Learned estimates of DFT results for known or invented materials:

compound & space group & functional & birefringence at long wavelengths \\
\hline
Ca$_{8}$Mn$_{5}$Zr$_{3}$O$_{24}$ & P4/mmm & ML-r2SCAN+U shifted to the HSE06 gap & 0.0253 \\